Neural-network predictions for known or invented materials:

ZnTi3Sr (No. 115) / ML-r²SCAN / plasma energy ħω_p: 2.12 eV
Sm2ZrO5 (No. 62) / ML-r²SCAN / bulk modulus B: 160 GPa
P4/mmm TaRu(110)/P-3m1 MgO2H2(0001) interface / ML-r2SCAN+rVV10 (remark: this method failed a lab check) / interface separation energy: 0.76 J m⁻²
Ti3Mn on amorphous HfO2 / ML-r²SCAN (remark: a learned potential made the glass) / unrelaxed interfacial separation energy per unit area: 3.86 J m⁻²